Calculated results with some random noise added

approximate r2SCAN gives the 0 state of Ru interstitial in WS2 (P63/mmc) (bulk 2H, unpaired electrons: 2) a rate-limiting migration barrier (within the (0 0 1) plane) of 0.94 eV.

approximate HSE06 predicts that vacancy-mediated Ti diffusion in AlAs (F-43m) (zinc-blende, on Al's site, paired with a vacancy of Al, charge -2) has a diffusion barrier (in all three dimensions) of 2.04 eV.

approximate r2SCAN gives In atom at an interstitial site carrying total charge +1 in HfZrO4 (Pc) (ordered ferroelectric) a hopping barrier for long-range diffusion (along [1 0 0]) of 1.39 eV.

approximate r2SCAN gives N(i) carrying total charge 0 in GaAs (F-43m) (zinc-blende, unpaired electrons: 1) a rate-limiting migration barrier (in all three dimensions) of 0.63 eV.

approximate r2SCAN predicts that Ga on interstitial sites carrying total charge +1 in bixbyite Sc2O3 has an activation energy for migration (in all three dimensions) of 1.14 eV.

approximate HSE06 predicts that Zn(i) in the 0 charge state in germanium (remark: At the lowest form or the saddle a carrier is only weakly bound, and spreads over much of the supercell) has a kinetic barrier to long-range diffusion (in all three dimensions) of 0.66 eV.

approximate HSE06 gives Si-site S with an adjacent Si vacancy in the +1 charge state in silicon (unpaired electrons: 1) (remark: The lowest form's or the saddle's largest moves, in the smaller cell and then in HSE06, add up to over 0.8 Å, so HSE06's value is less sure) a migration barrier (in all three dimensions) of 2.08 eV.

approximate r2SCAN predicts that Br on interstitial sites, q = -1 in Y3Al5O12 (Ia-3d) (garnet) (remark: In r2SCAN a form with the displaced host atom further from the guest, or the host further rearranged, lies up to 0.9 eV below the lowest compact form) has a migration enthalpy (in all three dimensions) of 0.84 eV.